Estimates, from a fitted model

Columns: ML-estimated enthalpy of formation [eV per atom]; ML-estimated α_L [10⁻⁶/K]; ML-estimated shear modulus [GPa]
Cu2Si is -0.06 16.3 53
Ti0.9Bi0.1S0.96 is -1.50 12.5 62
Cu2RbSe2 is -0.62 30.3 15
NiIn3Y is -0.48 15.2 38
Ti2CrF6 is -3.19 11.7 36
PbCN3 is 0.35 20.4 19
SmBr0.1Cl0.9O is -3.44 16.4 41
PtSrF6 is -2.54 23.7 13
Mn2K6I3Cl13 is -1.57 35.4 7.4
Fe51Zr14 is -0.19 10.0 72
monoclinic cesium tetrahydroaluminate (CsAlH4) [P21/c, no. 14] is -0.30 29.7 5.5
SnGa3 is -0.04 19.9 20
Ga2Sr3N4 is -0.83 10.9 52
BiS0.56Se0.44I is -0.38 21.8 12
K2P3 is -0.52 26.8 11
BrH3NNa is -0.80 30.5 10
Be4SeO7 is -2.35 8.6 77
Ti0.37Hf0.63H2 is -0.48 9.6 41
IrGa3Br12 is -0.89 25.0 6.6
La0.85Hf0.15Os2Zr9.74 is -0.24 7.5 39
Os3Tm7 is -0.38 10.0 36
Te5W2 is -0.09 9.5 17
FeK3F6 is -2.91 23.5 17
BeEuNa2F7 is -3.58 16.5 25
cubic AsCd2 [Pa-3, no. 205] is -0.09 17.0 21
Tl3La5 is -0.47 13.1 19
Sr6Mg3W3N10 is -0.95 10.6 55
RhAu is 0.12 11.0 58
BaMg3Si2 is -0.35 14.4 39
rhombohedral Cs0.5025Na0.1675BaO2 [R-3m, no. 166] is -2.10 23.7 19
monoclinic yttrium sesquiselenide (Y2Se3) [C2/m, no. 12] is -2.13 10.4 26
disilicon trioxide (Si2O3) is -2.74 12.2 32